cubic Mg11Ir2 (space group I-43m, cubic)
functional: ML-r²SCAN
heat of formation: -0.2 eV per atom

FeInTeO6 (space group P-421m)
functional: ML-r²SCAN
electronic part of the relative permittivity at the r²SCAN level: 4.9

Li2TiS3 (space group C2/m)
functional: ML-r²SCAN
remark: without LO-TO splitting
highest-frequency Γ mode without LO–TO splitting: 385 cm-1

C14H20S4 (space group Pm)
functional: ML-r2SCAN+rVV10
predicted bandgap: 3.2 eV